Machine-learning estimates, not calculations

formula, space group, case, functional, remark, result
bixbyite In2O3, Ia-3, V_In-O_i complex, ML-predicted HSE06, shallow levels aren't counted, "-1/-3 level, VBM-referenced 2.53 eV"
alpha-GaN, -, Lu on Ga's site next to interstitial F, surrogate HSE06, -, binding energy (positive if they attract) (Lu_Ga(0) + F_i(0) → Lu_Ga–F_i(0)) 0.68 eV
Si, Fd-3m, "Si-site Pd with an adjacent Si vacancy, q = 0, diamond-cubic", surrogate HSE06, -, migration barrier 1.22 eV
HfZrO4, Pc, "O interstitial paired with Li occupying one Zr site at nearest-neighbour distance, an ordered alloy", estimated HSE06, -, "binding energy, neutral complex from neutral partners 1.77 eV"
monoclinic HfO2, -, single W atom replacing Hf in the first coordination shell of Mo at a site normally held by Hf, ML-estimated HSE06, shallow levels aren't counted, E_C − ε(+2/+1) 2.58 eV
zinc-blende SiGe, -, "substitutional P on the Si sublattice beside N at a Ge site, an ordered alloy", ML-HSE06, -, neutral complex dissociation energy 1.54 eV
zinc-blende GaAs, -, Sc occupying one Ga site paired with Cu at a site normally held by Ga at nearest-neighbour distance, ML-estimated HSE06, shallow levels aren't counted, -1/-2 ionization level above the VBM 0.51 eV
α-quartz SiO2, -, nearest-neighbor pair of a carbon atom at an interstitial site and a sodium atom occupying a silicon site, surrogate HSE06, -, defect-pair binding energy for Na_Si(-2) + C_i(+1) → Na_Si–C_i(-1) 4.7 eV
HfSiO4, I41/amd, complex of Si in place of one O atom and Zn in place of one Hf atom, estimated HSE06, shallow levels aren't counted, E(+4/+2) − E_VBM 1.84 eV
β-Si3N4, P63/m, Fe on Si's site next to Si on N's site, ML-estimated HSE06, -, defect-pair binding energy for Fe_Si(-1) + Si_N(0) → Fe_Si–Si_N(-1) 2.61 eV
cubic Y2O3, -, nearest-neighbor pair of zinc substituting for yttrium and sodium in place of one yttrium atom, ML-estimated HSE06, -, fixed-charge binding energy (q = -1) 1.06 eV
SnO2, -, "interstitial Br atom carrying total charge -1, rutile", estimated HSE06, -, hopping barrier for long-range diffusion 0.31 eV
zinc-blende GaSb, F-43m, one Be atom in an interstitial position and P at a site normally held by Ga side by side, estimated HSE06, -, binding energy (positive if they attract) (P_Ga(+2) + Be_i(0) → P_Ga–Be_i(+2)) 0.67 eV
tetragonal SrTiO3, -, complex of Si at an O site and Ta at a Ti site, ML-estimated HSE06, shallow levels aren't counted, position of the 0/-1 level above the VBM 2.74 eV
TiO2, -, "interstitial P atoms with charge +3, rutile", ML-predicted r2SCAN, -, migration energy 1.34 eV
zinc-blende CdTe, -, In on interstitial sites in the +1 charge state, estimated r2SCAN, -, energy barrier for diffusion (excluding formation) 0.87 eV